Machine-learning estimates, not calculations

Compound	Space group	Case	Theory	Remark	Result
HfZrO4	Pc	nearest-neighbor pair of substitutional iodine on the oxygen sublattice and iron at a hafnium site, an ordered alloy	estimated HSE06	shallow levels aren't counted	transition level above valence band (-3/-4) 5.47 eV
zinc-blende AlAs	-	boron atom occupying an aluminum site paired with gallium at an aluminum site	ML-predicted HSE06	-	binding energy (positive if they attract) (B_Al(0) + Ga_Al(0) → B_Al–Ga_Al(0)) 0.03 eV
wurtzite GaN	-	single Li interstitial with Ba on the Ga sublattice as its nearest neighbour	surrogate HSE06	-	complex binding energy with E_F at the conduction band's bottom 0.78 eV
zinc-blende InP	F-43m	1NN complex of the Te_P substitutional defect with Cl occupying one P site	surrogate HSE06	-	pair binding energy for a Fermi level at the valence band's top -0.52 eV
zinc-blende CdTe	-	P at a site normally held by Cd next to Sb occupying one Cd site	estimated HSE06	-	E_B (neutral) 0.74 eV
h-BN	P63/mmc	1NN complex of a single O interstitial with Al on the B sublattice	surrogate HSE06	-	binding energy evaluated at the valence band's top 1.06 eV
diamond-cubic Ge	#227	complex of substitutional vanadium and a Li interstitial	estimated hybrid DFT (HSE06)	-	binding energy (positive if they attract) (between neutral defects) 1.28 eV
ZnTe	F-43m	vacancy-mediated Hf_Zn (V_Zn partner) with charge -2, zinc-blende	ML-r2SCAN	-	diffusion barrier 1.52 eV
CuAu-I ordered InGaAs2	-	Fe_Ga-K_In pair, an ordered alloy	ML-predicted HSE06	shallow levels aren't counted	transition level above valence band (+1/0) 0.01 eV
rutile SnO2	-	substitutional Ge on the Sn site and the Ta-on-Sn substitution on neighbouring sites	surrogate HSE06	-	energy released by the reaction Ge_Sn(+1) + Ta_Sn(+1) → Ge_Sn–Ta_Sn(+2) -0.2 eV
β-Ga2O3	-	Y interstitial [+3]	ML-r2SCAN	-	diffusion barrier 1.04 eV
α-quartz SiO2	-	complex of interstitial Li and a Li interstitial	ML-estimated HSE06	-	defect-pair binding energy for Li_i(+1) + Li_i(+1) → Li_i–Li_i(+2) -1.17 eV
alpha-quartz GeO2	-	single Be interstitial with N substituting for O as its nearest neighbour	surrogate HSE06	-	energy gain upon N_O(-1) + Be_i(+2) → N_O–Be_i(+1) 3.08 eV
Ta	Im-3m	F interstitial, bcc	ML-estimated r2SCAN	-	activation energy for migration 0.81 eV
ZnO	-	+1 state of interstitially diffusing P, wurtzite	estimated r2SCAN	-	migration barrier 1.21 eV
ZrSiO4	-	Ge on interstitial sites carrying total charge 0, zircon-type	ML-predicted r2SCAN	-	energy barrier for diffusion (excluding formation) 0.38 eV
2H-MoS2	P63/mmc	As_Mo-V_Mo complex	surrogate HSE06	-	binding energy (positive if they attract) (As_Mo(0) + v_Mo(-1) → As_Mo–v_Mo(-1)) 0.97 eV
4H-SiC	-	interstitial N atom immediately neighbouring one B atom in place of a host Si atom	surrogate HSE06	shallow levels aren't counted	location of ε(+2/+1) above the valence band edge 0.27 eV
GaAs	F-43m	Li_Ga with a neighbouring V_Ga, q = -5, zinc-blende	ML-estimated HSE06	-	rate-limiting migration barrier 1.77 eV
zinc-blende GaP	F-43m	Cd on Ga's site next to interstitial Cu	ML-estimated HSE06	-	association energy for Cd_Ga(-1) + Cu_i(+1) → Cd_Ga–Cu_i(0) 0.59 eV
NiSi	-	Ag on Si moving with a neighbouring V_Si, orthorhombic	surrogate r2SCAN	-	long-range migration barrier 1.79 eV
ZrO2	-	interstitial Cr atom [+2], monoclinic	ML-HSE06	-	energy barrier for diffusion (excluding formation) 2.69 eV
crystalline InGaZnO4, with Ga and Zn ordered in rows	-	B_Zn-Te_O complex	ML-predicted HSE06	shallow levels aren't counted	transition level below conduction band (+5/+3) 2.68 eV
rhombohedral LaAlO3	-	first-neighbour pair formed by a single Lu atom replacing Al and the Li_Al substitutional defect	ML-estimated HSE06	-	reaction energy gain for Li_Al(-2) + Lu_Al(0) → Li_Al–Lu_Al(-2) 0.11 eV
C-type Y2O3	-	complex formed by a germanium atom occupying an yttrium lattice site and the vanadium interstitial	estimated HSE	-	binding energy Eb (neutral pair from neutral constituents, energy cost of separating the pair) 3.11 eV
monoclinic HfO2	-	Fe_i-Na_i pair	ML-estimated HSE06	-	binding energy (positive if they attract) (Fe_i(0) + Na_i(+1) → Fe_i–Na_i(+1)) 0.19 eV
HfSiO4	I41/amd	one P atom in place of a host O atom paired with the Al_Hf substitutional defect at nearest-neighbour distance	ML-estimated HSE06	shallow levels aren't counted	+4/+2 charge-state transition energy above the VBM 2.06 eV
zinc-blende ZnS	-	one As atom in place of a host Zn atom next to the N-on-S substitution	ML-estimated HSE06	shallow levels aren't counted	transition level for -1/-2 relative to the VBM 2.85 eV
AlN	P63mc	interstitial Si diffusion, wurtzite, charge +2	ML-HSE06	-	migration energy 1.3 eV
rock-salt MgO	-	Cd_Mg-Be_i complex	ML-HSE06	shallow levels aren't counted	ε(+2/+1) above the valence band maximum 5.07 eV
diamond (C)	-	Br_C-Fe_i pair	ML-estimated HSE06	-	binding energy for all-neutral constituents 2.83 eV
α-Al2O3	-	Ge atom occupying an Al site paired with an extra, interstitial Co atom	ML-estimated HSE06	-	binding energy (positive if they attract) (Ge_Al(-1) + Co_i(+1) → Ge_Al–Co_i(0)) 1.26 eV